According to ML-r2SCAN meta-GGA, tetragonal TiCu₂Au₃ (No. 123) has a predicted Eg of 0.00 eV. At the ML-r2SCAN meta-GGA level, orthorhombic Hf₉Mg₆Zr₁₀Zn₈Co₈ (No. 38) shows a predicted Eg of 0.00 eV.